Estimates for ideal, clean interfaces

Calculations on SnO2(100) (P4_2/mnm) on top of Ba3V2O8(01-12) (R-3m) with estimated r2SCAN+rVV10 yield an ideal work of separation (W_sep) of 1.05 J m⁻².

Calculations on P42/mnm TiO2(100) on Fm-3m LiF(100) with estimated r2SCAN+rVV10 yield an ideal work of separation (W_sep) of 0.25 J m⁻².

Calculations on Pt2Ge(10-10) (P-62m) on top of Ta5Si3(110) (I4/mcm) with estimated r2SCAN+rVV10 yield an ideal work of separation (W_sep) of 4.99 J m⁻².

Calculations on MoTe2(0001) (P6_3/mmc) on top of RbLuSe2(10-14) (R-3m) with estimated r2SCAN+rVV10 yield an ideal work of separation (W_sep) of 0.34 J m⁻².